Properties predicted by machine learning for known or invented materials (not first-principles results):

[ML-r²SCAN] C₁₄H₁₀N₂O₄S (P1̄): shear modulus G = 5.2 GPa
[ML-r²SCAN] Hf2BiTa3 (P4/mmm): shear modulus G = 39.4 GPa
[ML-r²SCAN] Mg₂Ni₃Zn (P4/mmm): shear modulus G = 57 GPa
[ML-r²SCAN] CoPt₉V₂ (P4/mmm): shear modulus G = 109 GPa
[ML-r²SCAN] M-type barium hexagallate: shear modulus G = 89 GPa
[ML-r²SCAN] Y6PS4 (C2/m): shear modulus G = 47.8 GPa
[ML-r²SCAN] Ca₂₈ClNbO₉P₁₄ (P1̄): shear modulus G = 37.7 GPa
[ML-r²SCAN] B4P2Os3 (P42/nmc): shear modulus G = 168 GPa
[ML-r2SCAN+U] Ni2ZrO4 (P2/c): shear modulus G = 72 GPa
[ML-r²SCAN] CrMg₃Tb₂ (P4/mmm): shear modulus G = 27.8 GPa
[ML-GGA-PBEsol] Rh₅Sc₆Sn (P4/mmm): shear modulus G = 45.6 GPa
[ML-r²SCAN] BeF₄MoO (P4/n): shear modulus G = 45.2 GPa